Learned estimates of DFT results for real and hypothetical materials (not calculations).

YSb in contact with O-terminated diamond(001) by ML-DFT-r2SCAN => areal energy density of the interface -4.0 J/m²
wolframite-type gallium orthoniobate, Ga vacancy (V_{Ga}) diffusion, ion charge: 3, path: the easiest by ML-r2SCAN on a learned potential's paths => activation energy for migration 2.2 eV
PdCa2H6 (I4/mmm, no. 139) by ML-DFT-r2SCAN => intraband plasma frequency 4.7 eV
niobium(V) oxybromide (NbOBr3) (P-42_1m, no. 113) by ML-r2SCAN and r2SCAN+rVV10 => static dielectric constant ε_0 8
silicon ditelluride (SiTe2) (P2_1/c, no. 14), V_{Si} by ML-r2SCAN with HSE06 band edges (remark: further charges may be stable) => (+/0) donor level above the valence band 0.2 eV
o-trizirconium tetranitride, Al_{Zr} by ML-r2SCAN with HSE06 band edges (remark: further charges may be stable) => (+/0) donor level above the valence band 0.1 eV
Ho2Si2O7 (C2/m) by ML-DFT-r2SCAN => modulus of rigidity (G) 63 GPa
Fe10Zn4Ta5Mg2Y3 (Cmcm, no. 63), (100) slab by ML-RPBE => E_ad of N using RPBE -1.6 eV